Machine-learning estimates, not calculations

When a boron–gallium defect pair (B_Zr–Ga_Zr) in m-ZrO₂ is calculated with ML-HSE06, the binding energy (positive if they attract) (B_Zr(+1) + Ga_Zr(+1) → B_Zr–Ga_Zr(+2)) is 1.47 eV. We ran ML-predicted HSE06 on a silicon–potassium defect pair (Si_Be–Kᵢ) in α-BeO and found that its binding energy (positive if they attract) (Si_Be(-2) + K_i(0) → Si_Be–K_i(-2)) is 3.22 eV. When an arsenic–gallium defect pair (As_Si–Ga_C) in 4H-SiC is calculated with ML-HSE06, the binding energy (positive if they attract) (As_Si(+1) + Ga_C(0) → As_Si–Ga_C(+1)) is 0.62 eV. We ran ML-estimated HSE06 on a silver–carbon defect pair (Ag_Si–C_Si) in Si and found that its binding energy (positive if they attract) (Ag_Si(+1) + C_Si(0) → Ag_Si–C_Si(+1)) is 0.72 eV. We ran ML-predicted HSE06 on a lanthanum–oxygen defect pair (La_Hf–Oᵢ) in HfO₂ (space group #29) and found that its binding energy (positive if they attract) (between neutral defects) is 0.83 eV. When a sodium–yttrium defect pair (Na_Ga–Y_Ga) in GaN is calculated with ML-estimated HSE06, the binding energy (positive if they attract) (between neutral defects) is 0.17 eV. We ran ML-estimated HSE06 on a carbon–silicon defect pair (C_Zn–Si_Zn) in ZnO and found that its binding energy (positive if they attract) (C_Zn(0) + Si_Zn(+2) + e⁻ → C_Zn–Si_Zn(+1)) is 0.89 eV. We ran ML-estimated HSE06 on Hf on Si's site next to S on O's site in α-quartz SiO2 (space group P3221) and found that its binding energy (positive if they attract) (Hf_Si(0) + S_O(+1) → Hf_Si–S_O(+1)) is 0.68 eV. When a niobium–carbon defect pair (Nb_Si–Cᵢ) in hafnon (HfSiO₄) is calculated with surrogate HSE06, the binding energy (positive if they attract) (Nb_Si(0) + C_i(-1) → Nb_Si–C_i(-1)) is 2.38 eV. We ran ML-predicted HSE06 on an aluminum–chromium defect pair (Al_La–Crᵢ) in A-La₂O₃ and found that its binding energy (positive if they attract) (Fermi level at mid-gap) is 0.91 eV. We ran ML-predicted HSE06 on an oxygen–potassium defect pair (O_S–Kᵢ) in 2H-MoS₂ and found that its binding energy (positive if they attract) (Fermi level at the conduction band's bottom) is 0.18 eV. We ran estimated HSE06 on an iron–vacancy defect pair (Fe_Zn–Va_In) in InGaZnO₄ (space group #10) (an ordered alloy) and found that its binding energy (positive if they attract) (Fe_Zn(+2) + v_In(0) → Fe_Zn–v_In(+2)) is 0.21 eV. We ran surrogate HSE06 on a nitrogen–titanium defect pair (N_S–Ti_W) in tungstenite (WS₂) (space group #194) and found that its binding energy (positive if they attract) (Fermi level at mid-gap) is -0.31 eV. We ran ML-estimated HSE06 on an aluminum–strontium defect pair (Al_Hf–Sr_Zr) in ordered Hf₀.₅Zr₀.₅O₂ (space group #7) (an ordered alloy) and found that its binding energy (positive if they attract) (Al_Hf(0) + Sr_Zr(+1) → Al_Hf–Sr_Zr(+1)) is 1.46 eV. When a vacancy–carbon defect pair (Va_N–Cᵢ) in AlN is calculated with ML-predicted HSE06, the binding energy (positive if they attract) (v_N(+1) + C_i(+1) → v_N–C_i(+2)) is 1.69 eV. We ran ML-predicted HSE06 on Cl on O's site next to interstitial Cu in rutile SnO2 (space group P42/mnm) and found that its binding energy (positive if they attract) (between neutral defects) is -0.13 eV. When a bromine–carbon defect pair (Br_N–C_Si) in beta-Si₃N₄ (space group #176) is calculated with ML-predicted HSE06, the binding energy (positive if they attract) (Br_N(0) + C_Si(-2) → Br_N–C_Si(-2)) is 3.31 eV. We ran ML-predicted HSE06 on a lithium–nickel defect pair (Li_Al–Niᵢ) in α-Al₂O₃ and found that its binding energy (positive if they attract) (between neutral defects) is 7.27 eV. When Re on Ga's site next to S on O's site in beta-Ga2O3 (space group C2/m) is calculated with estimated HSE06, the binding energy (positive if they attract) (Re_Ga(+3) + S_O(+2) → Re_Ga–S_O(+5)) is -1.49 eV. When a titanium–hydrogen defect pair (Ti_Y–Hᵢ) in cubic Y₂O₃ (space group #206) is calculated with ML-predicted HSE06, the binding energy (positive if they attract) (Ti_Y(+1) + H_i(+1) → Ti_Y–H_i(+2)) is 0.2 eV. We ran ML-predicted HSE06 on As on O's site next to a vacancy of Sn in α-SnO (space group P4/nmm) and found that its binding energy (positive if they attract) (between neutral defects) is 1.78 eV. When a boron–oxygen defect pair (B_Mg–Oᵢ) in MgO is calculated with ML-HSE06, the binding energy (positive if they attract) (B_Mg(+1) + O_i(-2) → B_Mg–O_i(-1)) is 3.14 eV. We ran surrogate HSE06 on a phosphorus–chlorine defect pair (P_C–Clᵢ) in C (space group #227) and found that its binding energy (positive if they attract) (between neutral defects) is 1.9 eV. When a potassium–antimony defect pair (K_Ge–Sb_Ge) in Ge is calculated with surrogate HSE06, the binding energy (positive if they attract) (K_Ge(-3) + Sb_Ge(+1) → K_Ge–Sb_Ge(-2)) is 1 eV. When a niobium–nitrogen defect pair (Nb_In–Nᵢ) in c-In₂O₃ is calculated with estimated HSE06, the binding energy (positive if they attract) (Fermi level at mid-gap) is -0.03 eV.